Approximate values: calculated results with some random noise added.

We report the approximate HSE06 metastable transition level below conduction band (-4/-5) for the H_i-Ta_Hf associate in ordered Hf0.5Zr0.5O2 (No. 7, compositionally ordered alloy) (remark: some electrons of Ta_Hf–H_i(-5) may be the host's own; Ta_Hf–H_i(-5) may not be converged) as 0.4 eV.
As for the H_i-N_O associate in A-lanthanum oxide, the metastable transition level below conduction band (0/-1) with approximate HSE06 comes out at 0.42 eV.
For the Va_O-Al_Hf associate in polar orthorhombic hafnium oxide (No. 29), the metastable transition level below conduction band (-2/-3) expected from approximate HSE06 is about 0.79 eV.
If you need the metastable transition level below conduction band (+7/+6) for the Ti_Al-C_O associate in α-alumina (remark: C_O–Ti_Al(+7) may not be converged; the host may rearrange around C_O–Ti_Al(+7)), approximate HSE06 gives 6.79 eV.
Approximate HSE06 | the Va_As-B_Ga associate in zinc-blende gallium arsenide (No. 216) (remark: B_Ga–v_As can rearrange into a lower defect) | metastable transition level below conduction band (+1/0) | about 0.29 eV
Method: approximate HSE06; property: metastable transition level below conduction band (-1/-2); structure: the Y_Hf-N_O associate in ordered Hf0.5Zr0.5O2 (No. 7, compositionally ordered alloy); value: 3.8 eV.
The entry for the Sr_Hf-F_O associate in ferroelectric orthorhombic hafnium oxide records the approximate HSE06 metastable transition level below conduction band (-1/-2) as about -0.08 eV.
Based on approximate HSE06, the metastable transition level below conduction band (-1/-2) for the Nb_Hf-F_O associate in monoclinic hafnium oxide is estimated at -0.07 eV.
Q: What is the approximate HSE06 metastable transition level below conduction band (+1/0) for the In_Hf-C_O associate in monoclinic hafnium oxide (No. 14)? A: 2.38 eV.
The approximate HSE06 number for the metastable transition level below conduction band (+2/+1) of the Va_Ga-C_N associate in wurtzite gallium nitride (No. 186) (remark: C_N–v_Ga(+2) can rearrange into a lower defect; C_N–v_Ga can rearrange into a lower defect) is 1.43 eV.
Approximate HSE06 puts the metastable transition level below conduction band (+2/+1) for the Va_O-As_Ge associate in tetragonal germanium dioxide at 2.32 eV.
For the metastable transition level below conduction band (+1/0) of the F_O-C_O associate in monoclinic zirconia (No. 14), approximate HSE06 yields 2.34 eV.
Here the metastable transition level below conduction band (+2/+1) for S on P's site next to Te on P's site in zinc-blende GaP (F-43m) is given by approximate HSE06 as 0.21 eV.
